Surrogate-model predictions

Task: estimate the ML-predicted DFT-r2SCAN result for interstitial Mo diffusion in 4H-carborundum (P6$_3$mc) (q = +2).
Answer: migration barrier 3.12 eV

Task: estimate the estimated DFT-r2SCAN result for interstitial Au diffusion in polar orthorhombic hafnium(IV) oxide (Pca2$_1$) (q = +1).
Answer: migration barrier 1.21 eV